Estimates, from a fitted model

# ML-estimated band gap [eV]; ML-estimated ΔH_f [eV atom⁻¹]; ML-estimated average atomic volume [Å³]; ML-estimated thermal conductivity [W/(m K)]
ScAg0.03Tl0.97S2 is 1.50 -1.54 22.8 1.33
indium gallium silver selenide In₀.₀₈Ga₀.₉₂AgSe₂ is 1.72 -0.51 24.6 0.81
CsPbBr₁.₂₁Cl₁.₇₉ is 2.69 -1.57 36.4 0.369
barium niobium zinc sulfide Ba₃Nb₂ZnS₉ is 1.48 -1.65 23.9 0.63
Al0.81In0.19As is 2.16 -0.53 23.6 12.6
Dy₂MgGe₃S₁₀ is 2.58 -1.19 22.1 1.17
bismuth selenochloride (BiSeCl) (Pnma, orthorhombic) is 1.56 -0.66 27.4 0.92
Zn₄Te₆H₂S₁.₇Mo₀.₃O₂₃ is 3.83 -1.40 13.50 1.11